# ML estimates for known or invented materials (not first-principles results)

amorphous B93Ti7 oxynitride with 65% N by ML-r²SCAN+rVV10 (remark: a learned potential made the glass) -> formation energy -1.54 eV/atom
amorphous 39.4In₂O₃–48.5GeO₂–12.1Al₂O₃ (mol%) by ML-r²SCAN+rVV10 (remark: a learned potential made the glass) -> formation energy -1.99 eV/atom
amorphous 71.6ZrO₂–19.1P₂O₅–4.3Ta₂O₅–4.9TiO₂ (mol%) by ML-r²SCAN+rVV10 (remark: a learned potential made the glass) -> formation energy -3.23 eV/atom
amorphous Fe₆₅Ta₂₀Si₁₀W₅ alloy by ML-DFT-r2SCAN (remark: a learned potential made the glass) -> formation energy 0.06 eV/atom
a-Hf₀.₆Sc₀.₄O₁.₁₅₈N₀.₄₂₈ by ML-r²SCAN+rVV10 (remark: a learned potential made the glass) -> formation energy -3.19 eV/atom
a-Li₂₂Al₂₀Se₃₅S₂₃ by ML-r²SCAN+rVV10 (remark: a learned potential made the glass) -> formation energy -0.97 eV/atom
amorphous W₆₈Ta₂₂Zr₁₀ alloy by ML-DFT-r2SCAN (remark: a learned potential made the glass) -> formation energy 0.32 eV/atom
amorphous Fe₅₃Co₃₇Hf₁₀ alloy by ML-DFT-r2SCAN (remark: a learned potential made the glass) -> formation energy 0.02 eV/atom
a-Sb₅₀Ag₁₉Al₈Se₂₃ by ML-r²SCAN+rVV10 (remark: a learned potential made the glass) -> formation energy -0.08 eV/atom
amorphous Ti63Ba23Cu14 by ML-DFT-r2SCAN (remark: a learned potential made the glass) -> formation energy 0.18 eV/atom
a-As₂₇Ca₈Te₄₃Se₂₂ by ML-r²SCAN+rVV10 (remark: a learned potential made the glass) -> formation energy -0.10 eV/atom
amorphous Fe₅₀Co₈Ni₃₃Nb₉ alloy by ML-DFT-r2SCAN (remark: a learned potential made the glass) -> formation energy 0.06 eV/atom